Formula & Functional & Remark & ΔVth [V] \\
\hline
a-SiO2/a-HfO2 heterostructure with a ternary oxide interlayer of 50 cation% Ra and 50 cation% Y at a cation sheet density of 10.9×10¹⁴ cm⁻² & ML-DFT (r2SCAN) & a learned potential made the glass; this method failed a lab check; the HfO2 is largely crystalline & -0.802 \\
amorphous SiO2/HfO2 with an oxide layer of 75% Rb and 25% P & ML-DFT (r2SCAN) & a learned potential made the glass; this method failed a lab check; the HfO2 is largely crystalline & -1.677 \\